# Neural-network predictions for possibly hypothetical materials (not first-principles results)

InTiP in P4/nmm, tetragonal by ML-DFT-r2SCAN -> mean sound speed 2.68 km s⁻¹